# Approximate values from a learned model for known or invented materials (not simulated directly)

## BeTiN2 [I-42d]
ML-r2SCAN+rVV10 results
energy of cohesion: 6.05 eV per atom

## Co2RhPtSc4 [R-3m]
ML-DFT-r2SCAN results
energy of cohesion: 5.45 eV per atom

## Ga2SiPt3 [P1]
ML-DFT-r2SCAN results
energy of cohesion: 5.22 eV per atom

## Rh2HfZn [P63/mmc]
ML-DFT-r2SCAN results
energy of cohesion: 5.43 eV per atom

## Zr3Ta8C7 [C2/m]
ML-DFT-r2SCAN results
energy of cohesion: 7.95 eV per atom

## BaY4Al5 [P4/mmm]
ML-DFT-r2SCAN results
energy of cohesion: 4.01 eV per atom

## Fe4Ru5Ga [R-3m]
ML-DFT-r2SCAN results
energy of cohesion: 5.34 eV per atom

## Ti3Sb2(PSe4)6 [R3]
ML-DFT-r2SCAN results
energy of cohesion: 3.26 eV per atom